Fm-3m YP(100) on F-43m SiGe(110); ML-r2SCAN+rVV10 with HSE06 band edges (remark: this method failed a lab check); Ec − EF at the interface 0.7 eV
hexagonal WC(10-10) contact to rock-salt MgO(100), lattice match 2; ML-r2SCAN+rVV10 with HSE06 band edges (remark: this method failed a lab check); Ec − EF at the interface 4.6 eV
orthorhombic RuB2(001) contact to zircon-type NbBO4(110); ML-r2SCAN+rVV10 with HSE06 band edges (remark: this method failed a lab check); Ec − EF at the interface 0.6 eV
cubic TiRu(111) contact to tetragonal PbTiO3(100), lattice match 2; ML-r2SCAN+rVV10 with HSE06 band edges (remark: this method failed a lab check); Ec − EF at the interface 0.4 eV
Fddd TiSi2(001) on P63mc AlN(11-20); ML-r2SCAN+rVV10 with HSE06 band edges (remark: this method failed a lab check); Ec − EF at the interface 2.5 eV
L10 NbIr(100) contact to tetragonal ZrO2(101), lattice match 2; ML-r2SCAN+rVV10 with HSE06 band edges (remark: this method failed a lab check); Ec − EF at the interface 1.4 eV
R-3m PtCoO2(01-12) on Pnma MoO3(100); ML-r2SCAN+rVV10 with HSE06 band edges (remark: this method failed a lab check); Ec − EF at the interface 0.3 eV
rhombohedral LiPb(10-11) contact to monoclinic Ta2O5(100); ML-r2SCAN+rVV10 with HSE06 band edges (remark: this method failed a lab check); Ec − EF at the interface 0.2 eV